Machine-learning estimates, not calculations

At the estimated HSE06 level, N on O's site next to interstitial N in monoclinic HfO2 (P21/c) shows an energy released by the reaction N_O(-1) + N_i(-3) → N_O–N_i(-4) of -0.56 eV.